## non-crystalline SiO2-Al2O3-B2O3 (molar ratio 77.3:12.3:10.4)
ML-DFT-r2SCAN results
remark: a learned potential made the glass
ε_s: 4.20

## amorphous Nb39Hf36Fe25 oxynitride with 64% N
ML-r2SCAN with HSE06's shift results
remark: a learned potential made the glass; this method failed a lab check
predicted E_g (Tauc): 2.81 eV

## monoclinic NaFeAl4O8 (P2/m, monoclinic)
ML-r2SCAN+U results
heat of formation: -2.94 eV/atom

## LaAl0.25Lu0.75O3/SrHf0.25Sn0.75O3 on KSbO3(001)
an ML model of a dielectric-dependent hybrid + spin-orbit coupling results
remark: this method failed a lab check
conduction band discontinuity ΔE_c (positive if higher in SrHf0.25Sn0.75O3): -1.89 eV

## KPd6Te2 (P4/mmm), (001) surface
ML-RPBE results
OH adsorption energy (RPBE): 0.17 eV

## cubic ZrNi2Zn20 (Fd-3m, cubic)
ML-DFT-r2SCAN results
shear modulus: 59 GPa

## MgScSi3Ge3 (P4/mmm)
ML-DFT-r2SCAN results
shear modulus: 37.0 GPa

## non-crystalline Y2O3-TiO2-La2O3-SiO2 (molar ratio 39.1:34.6:11.3:15)
ML-r2SCAN with HSE06's shift results
remark: a learned potential made the glass; this method failed a lab check
predicted E_g (Tauc): 4.63 eV

## TaN(10-10) (P-6m2)/Ca3BN3(110)
ML-r2SCAN+rVV10 with HSE06 band edges results
remark: this method failed a lab check
barrier height Φ_Bn: 0.65 eV

## orthorhombic Ba2SiSe4 (Pnma, orthorhombic)
ML-HSE06 with spin-orbit coupling where it matters, averaged at 300 K, over all directions results
HSE06 mean hole effective mass m_h*: 0.82 mₑ

## ScZrLiTe (R3m)
ML-r2SCAN+rVV10 results
shear modulus: 32.8 GPa

## orthorhombic Ag2SnAs (Pmmn, orthorhombic)
ML-DFT-r2SCAN results
compression modulus: 74 GPa

## monolayer Bi2Se3 on PdTe2
ML-r2SCAN+rVV10 with HSE06 band edges results
remark: this method failed a lab check
barrier height Φ_Bn: -0.56 eV

## interface of K0.5Na0.5Ta0.75Nb0.25O3 with K0.5Ag0.5Ta0.75Sb0.25O3 (substrate: LaAl0.5Ga0.5O3(001))
an ML model of a dielectric-dependent hybrid + spin-orbit coupling results
remark: this method failed a lab check
valence band discontinuity ΔE_v (positive if higher in K0.5Na0.5Ta0.75Nb0.25O3): -0.36 eV

## monolayer SnSe on Al(110)
ML-r2SCAN+rVV10 results
unrelaxed W_sep: 1.04 J/m2

## tetragonal Ag2CdGeS4 (I-42m, tetragonal), (001) slab
ML-r2SCAN+rVV10 results
γ_surf: 0.46 J/m2